# A fitted model's guesses for possibly hypothetical materials (not first-principles results)

Formula  Theory  Remark  Barrier height ΦBn [eV]
CuZn(110)/SnS monolayer junction  ML-r2SCAN+rVV10 with HSE06 band edges  this method failed a lab check  1.0
IrO2(110)/BiOBr monolayer junction  ML-r2SCAN+rVV10 with HSE06 band edges  this method failed a lab check  0.1
monolayer GaSe on Ru(0001)  ML-r2SCAN+rVV10 with HSE06 band edges  this method failed a lab check  0.9
Td-WTe2/MoSi2N4 monolayer junction  ML-r2SCAN+rVV10 with HSE06 band edges  this method failed a lab check  0.9
Ir(110)/GaS monolayer junction  ML-r2SCAN+rVV10 with HSE06 band edges  this method failed a lab check  0.9
Ti(0001)/WSe2 monolayer junction  ML-r2SCAN+rVV10 with HSE06 band edges  this method failed a lab check  0.8
Ga(010)/SnS monolayer junction  ML-r2SCAN+rVV10 with HSE06 band edges  this method failed a lab check  0.9
monolayer SnO on MoSi2(110)  ML-r2SCAN+rVV10 with HSE06 band edges  this method failed a lab check  1.6
Au(110)/ZrS3 monolayer junction  ML-r2SCAN+rVV10 with HSE06 band edges  this method failed a lab check  0.1
NbC(100)/WS2 monolayer junction  ML-r2SCAN+rVV10 with HSE06 band edges  this method failed a lab check  0.2
Mo(110)/PdS2 monolayer junction  ML-r2SCAN+rVV10 with HSE06 band edges  this method failed a lab check  1.1
Ti3C2Cl2/h-BN monolayer junction  ML-r2SCAN+rVV10 with HSE06 band edges  this method failed a lab check  3.6
Pt(111)/MoTe2 monolayer junction  ML-r2SCAN+rVV10 with HSE06 band edges  this method failed a lab check  0.9
Ag(110)/GeSe monolayer junction  ML-r2SCAN+rVV10 with HSE06 band edges  this method failed a lab check  0.7
monolayer h-BN on Fe(100)  ML-r2SCAN+rVV10 with HSE06 band edges  this method failed a lab check  1.8
ZrTe2/GeSe monolayer junction  ML-r2SCAN+rVV10 with HSE06 band edges  this method failed a lab check  1.6
monolayer antimonene on Pt3Sn(111)  ML-r2SCAN+rVV10 with HSE06 band edges  this method failed a lab check  0.8
monolayer GeSe on ZrC(100)  ML-r2SCAN+rVV10 with HSE06 band edges  this method failed a lab check  1.1
Ag(111)/WS2 monolayer junction  ML-r2SCAN+rVV10 with HSE06 band edges  this method failed a lab check  0.4
monolayer MoSSe (Se side down) on Ti2CCl2  ML-r2SCAN+rVV10 with HSE06 band edges  this method failed a lab check  1.1
1T-TaSe2/BiOBr monolayer junction  ML-r2SCAN+rVV10 with HSE06 band edges  this method failed a lab check  0.2
monolayer GeSe on Nb(100)  ML-r2SCAN+rVV10 with HSE06 band edges  this method failed a lab check  1.0
TaN(110)/WSSe monolayer (S side down) junction  ML-r2SCAN+rVV10 with HSE06 band edges  this method failed a lab check  0.5
Cu(111)/TiS3 monolayer junction  ML-r2SCAN+rVV10 with HSE06 band edges  this method failed a lab check  0.2
NiSi2(111)/GeS monolayer junction  ML-r2SCAN+rVV10 with HSE06 band edges  this method failed a lab check  1.1
In(001)/MoTe2 monolayer junction  ML-r2SCAN+rVV10 with HSE06 band edges  this method failed a lab check  0.5
V(110)/α-In2Se3 monolayer (octahedral In down) junction  ML-r2SCAN+rVV10 with HSE06 band edges  this method failed a lab check  0.4
Al(110)/GeS monolayer junction  ML-r2SCAN+rVV10 with HSE06 band edges  this method failed a lab check  0.9
Ni(100)/ZrS2 monolayer junction  ML-r2SCAN+rVV10 with HSE06 band edges  this method failed a lab check  0.5
Pb(100)/PdSe2 monolayer junction  ML-r2SCAN+rVV10 with HSE06 band edges  this method failed a lab check  0.7
Cu3Au(111)/MoSe2 monolayer junction  ML-r2SCAN+rVV10 with HSE06 band edges  this method failed a lab check  0.6
TiC(100)/WSi2N4 monolayer junction  ML-r2SCAN+rVV10 with HSE06 band edges  this method failed a lab check  1.4